These calculated values have been blurred a little, so none is exact.

With exchange and correlation described by approximate r2SCAN, the highest TS energy among impurity hops for Mg migration by the vacancy mechanism in TaC (Fm-3m, rock-salt, on Ta's site, paired with a vacancy of Ta) (remark: The lowest form has the vacancy as far from the guest as the definition allows, so they may repel, and be kept together only by the definition) is about 2.93 eV.
Approximate HSE06 puts the segregation energy relative to bulk germanium for the oxygen interstitial defect at the interface formed by GaAs on the (001) face of germanium (incorporated dose: 1.55x10^14 at/cm2) (remark: a nearly equal site gives another shift) at about -0.1 eV.
Next is a substitutional carbon impurity at the nitrogen site complexed with a substitutional tin impurity at the gallium site (C_N–Sn_Ga) in wurtzite gallium(III) nitride (P63mc), where approximate r2SCAN puts the E_bind (positive = bound) for (C_N–Sn_Ga)[+] formed from C_N[0] + Sn_Ga[+] at about 0.45 eV.
Applied to a substitutional carbon impurity at the aluminum site complexed with a substitutional zirconium impurity at the aluminum site (C_Al–Zr_Al) in α-aluminium oxide (R-3c), approximate r2SCAN gives the metastable transition level ε(2+/+) measured from the VBM as about 3.6 eV.
With the approximate r2SCAN functional, the lowest energy found relative to the nearest-neighbour configuration for defects 4.33 Å apart in charge state +1 for a substitutional aluminum impurity at the germanium site complexed with an oxygen vacancy (Al_Ge–V_O) in rutile germanium oxide works out to about 0.13 eV.
The approximate r2SCAN number for the E_seg (relative to bulk In0.25Ga0.75N) of the In0.25Ga0.75N/GaN(0001) heterostructure with an interfacial N atom replaced by Se (incorporated dose: 2.85x10^14 at/cm2) is about -0.1 eV.
The approximate r2SCAN result for the dopant energy in bulk Ge relative to bulk Si0.25Ge0.75 of substitutional Mg on Ge or Si sites at the Ge/Si0.25Ge0.75(001) interface (incorporated dose: 1.59x10^14 at/cm2) (remark: the alloy is an ordered stand-in) is -0.2 eV.
Here the E_bind (positive = bound) for neutral pair from neutral constituents for a substitutional zinc impurity at the gallium site complexed with the lithium interstitial (Zn_Ga–Li_i) in beta-gallia (C2/m) is given by approximate HSE06 as about 3.45 eV.
Within the approximate r²SCAN+rVV10 approximation, the unrelaxed work of separation W_sep for 1L bismuth oxyiodide on a rhodium ditelluride electrode takes the value about 0.22 J m-2.
The ΔE for impurity transfer (bulk Si → bulk Si0.75Ge0.25) for Al replacing Ge or Si at the interface between Si0.75Ge0.25 and the Si(001) substrate (incorporated dose: 1.69x10^14 at/cm2) (remark: the alloy is an ordered stand-in), according to approximate HSE06, is -0.32 eV.
The mean segregation energy ΔE_seg per point defect that approximate r²SCAN (Ansatz, on a learned potential's structure, coarse mesh) assigns to the second variant of the Σ13(510) copper grain boundary with carbon replacing the host atom at the tight site is about -1.1 eV.
For a substitutional carbon impurity at the oxygen site complexed with a substitutional silicon impurity at the hafnium site (C_O–Si_Hf) in m-hafnium dioxide, the E_bind (positive = bound) for neutral pair from neutral constituents at the approximate HSE06 level of theory is 2.44 eV.
